Estimates from a network trained on simulations for materials that may not exist:

Calculations on cubic InP (110) with a fcc Pt (110) overlayer with ML-r²SCAN+rVV10 (remark: this method failed a lab check) yield an ideal work of separation of 3.27 J m-2.
With ML-r²SCAN with hybrid band edges, we obtain for an a-Be0.5Si0.5O1.29N0.14/GaN gate stack (remark: a learned potential made the glass; this method failed a lab check) an electron tunneling barrier of 3.69 eV.
Calculations on amorphous Ta53Pt29Hf18 oxide with ML-r²SCAN+rVV10 (remark: a learned potential made the glass) yield a Young's modulus of 94 GPa.
With ML-r²SCAN+rVV10, we obtain for Fm-3m NaI(100) on F-43m VFeSb(100), fit 2 (remark: this method failed a lab check) an ideal work of separation of 0.72 J m-2.
With ML-r²SCAN, we obtain for Zn0.55Hf0.34Si0.11O1.45 glass (remark: a learned potential made the glass) a DC dielectric constant of 14.3.
Calculations on a Hf3Ni electrode on a-Al2O3, with 4.5 interfacial O atoms per nm² with ML-r²SCAN (remark: a learned potential made the glass) yield a work of adhesion W_ad for rigid separation of 3.18 J m-2.
Calculations on a (011)-oriented CuAgS surface (Cmcm) with ML-r²SCAN yield a surface energy γ of 0.30 J m-2.
With ML-r²SCAN, we obtain for Pt4MoGa3Zn2Sm (P-62m) (remark: 4f levels left out) a predicted electronic band gap of 0.00 eV.
Calculations on α-Ga2O3 (11-20) with a Gd3Si5 overlayer with ML-r²SCAN yield a specific interface energy γ_i of -3.78 J m-2.
Calculations on ScKSeS (R3m) with ML-r²SCAN+rVV10 yield a direction-averaged phonon thermal conductivity of the isotopically pure crystal at 300 K from the Boltzmann transport equation with r2SCAN of 4.7 W/m-K.
With ML-r²SCAN, we obtain for GaAs (110) with a Ni3Sn4 overlayer a specific interface energy γ_i of 0.90 J m-2.
Calculations on a film of face-centered cubic Ag (111) on cubic InSb (111)A with ML-r²SCAN+rVV10 with HSE06 band edges (remark: this method failed a lab check) yield an n-type Schottky barrier height of -0.03 eV.
With ML-r²SCAN+rVV10 with HSE06 band edges, we obtain for monoclinic YTaO4 (010) deposited on hexagonal Si3N4 (0001) a valence band offset of YTaO4 with respect to Si3N4 of -3.14 eV.
With ML-GGA-PBEsol, we obtain for Ta2La2C4F (Fmm2) a predicted electronic band gap of 0.00 eV.
With an ML model of a dielectric-dependent hybrid + SOC, we obtain for La0.5Bi0.5Al0.75Sc0.25O3/Ca0.5Pb0.5Hf0.25Ge0.75O3 on a (001) KTa0.75Sb0.25O3 substrate (remark: this method failed a lab check) a valence band offset of La0.5Bi0.5Al0.75Sc0.25O3 with respect to Ca0.5Pb0.5Hf0.25Ge0.75O3 of -0.64 eV.
With ML-DD-r²SCANH with spin-orbit coupling, we obtain for ZrTa2O7 (Pa-3) a predicted electronic band gap of 6.81 eV.